Learned estimates of DFT results for real and hypothetical materials.

| crystal | space group | functional | interband ε2 (3 eV) |
|---|---|---|---|
| Ba3Au2In4 intermetallic | C2/m, No. 12 | ML-r²SCAN | 8.9 |
| HfRuSiN | P1 | ML-r²SCAN | 12.5 |
| La2B3AsRh4Au | P31m | ML-r²SCAN | 13.8 |
| barium zinc antimonide (BaZn3Sb2) | C2/c, No. 15 | ML-r²SCAN | 20.7 |
| Y8NTe3O4 | P-1, No. 2 | ML-r²SCAN | 4.62 |
| Ti26TaSe4S6 | F-43m, No. 216 | ML-r²SCAN | 15.7 |
| V3Se4 | R-3m | ML-r²SCAN+rVV10 | 9.3 |
| Co4InGa | P4/mmm | ML-r²SCAN | 11.3 |